Estimates for ideal, clean interfaces

Rh(001) deposited on Al-terminated Ti2AlC(0001) by surrogate r2SCAN+rVV10 (remark: this method has passed no lab check, and failed one on pairs that react) -> work of separation 5.66 J/m2
Cu2GeTe3(101)/PbF2(111) by surrogate r2SCAN+rVV10 (remark: this method failed a lab check: work of separation) -> work of separation 0.5 J/m2
NiSi2(110)/YAlO3(100) by surrogate r2SCAN+rVV10 (remark: this method failed a lab check: work of separation) -> work of separation 1.39 J/m2
Ru(0001) deposited on Li2CO3(001) by surrogate r2SCAN+rVV10 (remark: this method failed a lab check: a work of adhesion's change between two substrates) -> work of separation 0.46 J/m2
Sn(100) deposited on Na2O(111) by surrogate r2SCAN+rVV10 (remark: this method failed a lab check: a work of adhesion's change between two substrates) -> work of separation 0.43 J/m2
NdSe(100)/LuPd(111) by surrogate r2SCAN+rVV10 -> work of separation 1.58 J/m2
P(010)/LaTaO4(001) by surrogate r2SCAN+rVV10 -> work of separation 0.48 J/m2
TaSb2(20-1)/AuSn(0001) by surrogate r2SCAN+rVV10 -> work of separation 1.69 J/m2
TaNi3(010)/PdGe(101) by surrogate r2SCAN+rVV10 -> work of separation 3.76 J/m2
P63/mmc InGaO3(10-12) on Fm-3m Tl2PtCl6(100) by surrogate r2SCAN+rVV10 -> work of separation 0.41 J/m2
FeP2(010)/Ca2SiO4(010) by surrogate r2SCAN+rVV10 -> work of separation 0.88 J/m2
Pm-3m Ti3AlC(100) on P212121 KAs(001) by surrogate r2SCAN+rVV10 (remark: this method failed a lab check: work of separation) -> work of separation 0.83 J/m2
P63/mmc SrCuAs(0001) on Fm-3m PbF2(111) by surrogate r2SCAN+rVV10 -> work of separation 1.03 J/m2
tetragonal PbTiO3(210)/GaAs(110) by surrogate r2SCAN+rVV10 -> work of separation 0.7 J/m2
ThTe(110)/PtSb(10-11) by surrogate r2SCAN+rVV10 -> work of separation 2.47 J/m2
Zr(0001) on VC(110) (rock salt structure) by surrogate r2SCAN+rVV10 (remark: this method has passed no lab check, and failed one on pairs that react) -> work of separation 5.7 J/m2